Values estimated by a neural network for real and hypothetical materials

With ML-r2SCAN with HSE06 band edges, we obtain for Hᵢ in PtN₂ [Pa3̄] (remark: further charges may be stable) a transition level ε(0/-1) measured down from the CBM of 0.7 eV.